Task: estimate the ML-r²SCAN with HSE06 band edges result for AgZn on Si(110) (remark: this method failed a lab check).
Answer: Schottky barrier Φ_n 0.69 eV

Task: estimate the ML-r²SCAN+rVV10 result for monolayer WSi2N4 on Td-WTe2.
Answer: work of adhesion W_adh for rigid separation 0.27 J m⁻²

Task: estimate the ML-r²SCAN with HSE06 band edges result for Li vacancy in LiScSeS (R3m) (in the growth that favours it most) (remark: further charges may be stable).
Answer: formation energy with the Fermi level at midgap 0.16 eV

Task: estimate the ML-HSE06 result for Na2Mg2(SO4)3 (#198).
Answer: predicted band gap E_g 7.62 eV

Task: estimate the ML-r2SCAN result for Sr24Pt8Se3N (P21/c).
Answer: Drude plasma energy ħΩ_p 1.34 eV

Task: estimate the ML-r²SCAN+U and HSE06 result for InOF3 (Pm-3m).
Answer: clamped-ion dielectric permittivity ε(∞) 2.03

Q: What does ML-r2SCAN give for a (001)-oriented Si2O(AsO4)2 surface (#64)?
A: The surface energy per unit area is 1.00 J m⁻².

Task: estimate the ML-r²SCAN+rVV10 with HSE06 band edges result for α-CaF2 (110)/cubic NbRuSb (110).
Answer: barrier height for holes going from the film to the substrate -6.14 eV